Estimated by a model fitted to DFT

At the surrogate r2SCAN+rVV10 level, the NiGe (111) (MnP type)–CuPd (110) interface (remark: this method has passed no lab check, and failed one on pairs that react) shows a work of separation of 3.33 J m-2.